formula  theory  remark  electron barrier [eV]
IrO₂(110) contact to ML SnO  ML-r2SCAN+rVV10 with HSE06 band edges  this method failed a lab check  2.24
monolayer GaTe on Ir(111)  ML-r2SCAN+rVV10 with HSE06 band edges  this method failed a lab check  0.82
monolayer GaS on Cu(100)  ML-r2SCAN+rVV10 with HSE06 band edges  this method failed a lab check  0.59
Mg(0001) contact to ML SnO  ML-r2SCAN+rVV10 with HSE06 band edges  this method failed a lab check  1.48
Sb(011̄2) contact to ML MoSSe (S side down)  ML-r2SCAN+rVV10 with HSE06 band edges  this method failed a lab check  0.24
1T-TaSe₂ contact to ML PbI₂  ML-r2SCAN+rVV10 with HSE06 band edges  this method failed a lab check  0.73
TaSe₂ contact to ML PtTe₂  ML-r2SCAN+rVV10 with HSE06 band edges  this method failed a lab check  0.98
Zn(101̄0) contact to ML ZrS₃  ML-r2SCAN+rVV10 with HSE06 band edges  this method failed a lab check  0.10
Cd(0001) contact to ML InSe  ML-r2SCAN+rVV10 with HSE06 band edges  this method failed a lab check  0.05
Cd(101̄0) contact to ML PtS₂  ML-r2SCAN+rVV10 with HSE06 band edges  this method failed a lab check  0.72
Pd(110) contact to ML arsenene  ML-r2SCAN+rVV10 with HSE06 band edges  this method failed a lab check  0.98
Pd(100) contact to ML PbI₂  ML-r2SCAN+rVV10 with HSE06 band edges  this method failed a lab check  1.00
Ni(111) contact to ML WSi₂N₄  ML-r2SCAN+rVV10 with HSE06 band edges  this method failed a lab check  0.78
monolayer ZrSe2 on Hf(0001)  ML-r2SCAN+rVV10 with HSE06 band edges  this method failed a lab check  0.36
Ag(110) contact to ML GaS  ML-r2SCAN+rVV10 with HSE06 band edges  this method failed a lab check  0.39
Pd(111) contact to ML Bi₂Se₃  ML-r2SCAN+rVV10 with HSE06 band edges  this method failed a lab check  -0.49
Al(100) contact to ML WSSe (Se side down)  ML-r2SCAN+rVV10 with HSE06 band edges  this method failed a lab check  1.07
Ta(111) contact to ML HfS₂  ML-r2SCAN+rVV10 with HSE06 band edges  this method failed a lab check  0.45
RuAl(110) contact to ML Sb₂Te₃  ML-r2SCAN+rVV10 with HSE06 band edges  this method failed a lab check  -0.14
VTe₂ contact to ML arsenene  ML-r2SCAN+rVV10 with HSE06 band edges  this method failed a lab check  1.19
1T-TaS₂ contact to ML PtTe₂  ML-r2SCAN+rVV10 with HSE06 band edges  this method failed a lab check  0.84
IrTe₂ contact to ML HfS₂  ML-r2SCAN+rVV10 with HSE06 band edges  this method failed a lab check  0.31
NbN(100) contact to ML SnO  ML-r2SCAN+rVV10 with HSE06 band edges  this method failed a lab check  1.36
Ag(100) contact to ML Bi₂Se₃  ML-r2SCAN+rVV10 with HSE06 band edges  this method failed a lab check  -0.89